{"formula": "amorphous Y68Hf24Zr8 oxynitride with 44% N", "xc": "ML-r²SCAN", "remark": "a learned potential made the glass", "static relative permittivity": 22}